Crystal & Space group & Case & Functional & Remark & Result \\
\hline
Sr-Ca-Sn compound SrCaSn & Pnma & temperature: 300 & ML-DFT (r2SCAN) & - & isotopically pure average lattice thermal conductivity at room temperature (r2SCAN, BTE) 2.0 W/(m·K) \\
Ge3CuO & Pm-3m & (111) surface & ML-RPBE & - & ΔE_OH* (RPBE) -0.1 eV \\
SrLaCu$_{2}$As$_{2}$ (strontium lanthanum copper arsenide) & P-3m1 & (0001) surface plane & an ML model of the study of adsorption in HSE06 (starting from r2SCAN's structures) & - & HSE06 adsorption energy of N 0.0 eV \\
non-crystalline 95Ta$_{2}$O$_{5}$·5Bi$_{2}$O$_{3}$ & - & - & ML-r2SCAN+rVV10 & a learned potential made the glass & energy of formation ΔE$_{f}$ -3.0 eV per atom \\
Ca$_{2}$SnTe$_{4}$ (calcium tin telluride) & Pnma & - & ML-r2SCAN+rVV10 & - & ΔE$_{f}$ -1.1 eV per atom \\
non-crystalline Hf$_{11}$S$_{89}$ & - & - & ML-r2SCAN with HSE06's shift & a learned potential made the glass; this method failed a lab check & estimated Tauc optical gap 2.2 eV \\
SrSn(010) [Cmcm] deposited on CdCl$_{2}$(0001) [R-3m] & - & - & ML-r2SCAN+rVV10 & this method failed a lab check & work of separation (WoS) 0.5 J m⁻² \\
non-crystalline Si$_{25}$As$_{6}$Te$_{69}$ & - & - & ML-r2SCAN+rVV10 & a learned potential made the glass & energy of formation ΔE$_{f}$ 0.0 eV per atom \\
non-crystalline Ge$_{3}$Te$_{60}$Se$_{37}$ & - & - & ML-r2SCAN+rVV10 & a learned potential made the glass & gravimetric density 5.3 g/cc \\
GaSb$_{0.25}$As$_{0.75}$/Al$_{0.4375}$Ga$_{0.5625}$As$_{0.9375}$Sb$_{0.0625}$ interface, (001) orientation, at the in-plane lattice constant of InSb & - & - & ML-HSE06+SOC & this method failed a lab check & ΔE$_{c}$ (Al$_{0.4375}$Ga$_{0.5625}$As$_{0.9375}$Sb$_{0.0625}$ relative to GaAs$_{0.75}$Sb$_{0.25}$) 0.4 eV \\
F6 Rh1 Sb1 & Fm-3m & - & ML-hybrid DFT (HSE06) & - & estimated band gap 3.1 eV \\
CaTi$_{5}$O$_{11}$ (calcium titanium oxide) & P2$_{1}$/c & - & ML-PBEsol+U & - & optical dielectric constant 6.0 \\